Within ML-r²SCAN+U, a ($\bar{1}$11) slab of triclinic BaMo(VO$_{4}$)$_{2}$ in P$\bar{1}$, #2 (from the bulk band edges) is found to have an ionization energy of 5.81 eV.

Within ML-HSE06, a (21$\bar{3}$4) slab of rhombohedral CrHfTiO$_{7}$ in R$\bar{3}$, #148 (from the bulk band edges) is found to have an ionization energy of 9.36 eV.

Within ML-HSE06, a ($\bar{1}$11) slab of triclinic PrBi$_{7}$In$_{8}$O$_{24}$ in P1, #1 (from the bulk band edges) (remark: 4f levels left out) is found to have an ionization energy of 6.60 eV.

Within ML-r²SCAN+U, a (20$\bar{2}$1) slab of trigonal ZnCrF$_{6}$ in P3m1, #156 (from the bulk band edges) is found to have an ionization energy of 9.16 eV.

Within ML-r²SCAN+rVV10, the (111) surface of AuRhS2 in C2/c (from the bulk band edges) is found to have an ionization energy of 5.55 eV.

Within ML-r²SCAN, a (0001) slab of trigonal SrAs$_{2}$O$_{6}$ in P3m1, #156 (from the bulk band edges) is found to have an ionization energy of 4.27 eV.

Within ML-r²SCAN, a (101) slab of monoclinic Na$_{2}$(NH$_{3}$)$_{2}$Te in C2/m, #12 (from the bulk band edges) is found to have an ionization energy of 4.05 eV.

The (10-1) surface of Ca2SiTe4 in P21/c (from the bulk band edges) was studied in ML-r²SCAN, where its ionization energy equals 4.92 eV.